ML estimates.

Formula; Method; Remark; per-atom formation energy [eV per atom]
amorphous Sb49Sr46Sc5 oxide; ML-DFT (r2SCAN); a learned potential made the glass; -2.49
amorphous Ge43Sb6S51; ML-r²SCAN+D3; a learned potential made the glass; -0.17
amorphous Sb74Al26 oxynitride with 10% N; ML-DFT (r2SCAN); a learned potential made the glass; -1.89
amorphous Si97Ta3 oxide; ML-DFT (r2SCAN); a learned potential made the glass; -2.92
amorphous La54Si46 oxide; ML-DFT (r2SCAN); a learned potential made the glass; -3.40
glassy SiAlOxNy (Si:Al = 53:47, O:N = 60:40); ML-DFT (r2SCAN); a learned potential made the glass; -2.19
glassy Y0.61Si0.31Sc0.08O1.655; ML-DFT (r2SCAN); a learned potential made the glass; -3.47
amorphous Ge9As91; ML-r²SCAN+D3; a learned potential made the glass; 0.00
glassy SiTiScOxNy (Si:Ti:Sc = 84:8:8, O:N = 69:31); ML-DFT (r2SCAN); a learned potential made the glass; -2.32
glassy Ge0.27As0.42Se0.22S0.09; ML-r²SCAN+D3; a learned potential made the glass; -0.02
glassy Mg0.38Si0.36Ta0.26O1.75; ML-DFT (r2SCAN); a learned potential made the glass; -2.95
glassy Ta0.76La0.24O2.26; ML-DFT (r2SCAN); a learned potential made the glass; -3.07
amorphous As94Al6 oxynitride with 37% N; ML-DFT (r2SCAN); a learned potential made the glass; -1.26
glassy Ra0.46As0.1Se0.44; ML-r²SCAN+D3; a learned potential made the glass; -1.46
glassy Ge0.49As0.13Te0.2S0.18; ML-r²SCAN+D3; a learned potential made the glass; 0.01
glassy ScSiLaOxNy (Sc:Si:La = 50:40:10, O:N = 90:10); ML-DFT (r2SCAN); a learned potential made the glass; -3.18
glassy Si0.61Sr0.39O1.61; ML-DFT (r2SCAN); a learned potential made the glass; -3.10
glassy Al0.24Te0.2Se0.56; ML-r²SCAN+D3; a learned potential made the glass; -0.41
amorphous Si62Mn25Sr13 oxynitride with 35% N; ML-DFT (r2SCAN); a learned potential made the glass; -2.16
amorphous Ga12As6Te52Se30; ML-r²SCAN+D3; a learned potential made the glass; -0.09
glassy Si0.16Sb0.2Te0.64; ML-r²SCAN+D3; a learned potential made the glass; 0.01
glassy Ge0.17Sb0.07Te0.76; ML-r²SCAN+D3; a learned potential made the glass; 0.07
glassy Ge0.24As0.13Te0.41Se0.22; ML-r²SCAN+D3; a learned potential made the glass; 0.01
glassy As42Se44S14; ML-r²SCAN+D3; a learned potential made the glass; -0.02
amorphous Si47Sc36Al17 oxide; ML-DFT (r2SCAN); a learned potential made the glass; -3.20
amorphous Ge33Si15Se43Te9; ML-r²SCAN+D3; a learned potential made the glass; -0.14
glassy Ge0.34Sb0.02Te0.64; ML-r²SCAN+D3; a learned potential made the glass; 0.06
glassy SiAlLaOxNy (Si:Al:La = 52:24:24, O:N = 61:39); ML-DFT (r2SCAN); a learned potential made the glass; -2.41
glassy Mg0.54Ge0.28Al0.1Ta0.08O1.45; ML-DFT (r2SCAN); a learned potential made the glass; -2.68
amorphous As37Ge13Te12S38; ML-r²SCAN+D3; a learned potential made the glass; -0.05
glassy Ga0.18Si0.22Te0.6; ML-r²SCAN+D3; a learned potential made the glass; -0.10
glassy Si0.82Ta0.18O2.09; ML-DFT (r2SCAN); a learned potential made the glass; -2.92